Neural-network predictions for materials that may not exist

At the ML-r2SCAN meta-GGA level, La5PdSn4 (P4/mmm) shows a least unscreened plasma energy over polarisations of 1.73 eV.
According to ML-r2SCAN meta-GGA, Lu3Ni7B2 (P63/mmc, No. 194) has a least unscreened plasma energy over polarisations of 2.49 eV.
At the ML-r2SCAN meta-GGA level, Sr2Pt2Au (C2/c, No. 15) shows a least unscreened plasma energy over polarisations of 2.70 eV.
At the ML-r2SCAN meta-GGA level, Mn2IrIn (P4/mmm) shows a least unscreened plasma energy over polarisations of 3.29 eV.
According to ML-r2SCAN meta-GGA, CaInCu14NiPd12 (C2/m, No. 12) has a least unscreened plasma energy over polarisations of 4.15 eV.
According to ML-r2SCAN meta-GGA, MnSn (P6/mmm, No. 191) has a least unscreened plasma energy over polarisations of 2.66 eV.
According to ML-r2SCAN meta-GGA, Mg5Rh2 (P63/mmc, No. 194) has a least unscreened plasma energy over polarisations of 3.44 eV.
At the ML-r2SCAN meta-GGA level, Ni3P2 (Ibam, No. 72) shows a least unscreened plasma energy over polarisations of 3.69 eV.
According to ML-r2SCAN meta-GGA, ErPdGa2 (Cmcm, No. 63) has a least unscreened plasma energy over polarisations of 4.03 eV.
At the ML-r2SCAN meta-GGA level, Ca2Zn3Cu6Si (C2/c, No. 15) shows a least unscreened plasma energy over polarisations of 3.87 eV.
At the ML-r2SCAN meta-GGA level, CaHfPt2Ga2 (P-3m1, No. 164) shows a least unscreened plasma energy over polarisations of 4.12 eV.
At the ML-r2SCAN meta-GGA level, Sc5Rh4Zn (P4/mmm) shows a least unscreened plasma energy over polarisations of 3.72 eV.
At the ML-r2SCAN meta-GGA level, DyPdSi (Pnma, No. 62) shows a least unscreened plasma energy over polarisations of 3.16 eV.
According to ML-r2SCAN meta-GGA, La3In6Co4Ni2P6 (P31m, No. 157) has a least unscreened plasma energy over polarisations of 1.21 eV.
According to ML-r2SCAN meta-GGA, YbCoIn5 (P4/mmm, No. 123) has a least unscreened plasma energy over polarisations of 3.38 eV.
At the ML-r2SCAN meta-GGA level, Sc6RuBi2 (P-62m) shows a least unscreened plasma energy over polarisations of 1.51 eV.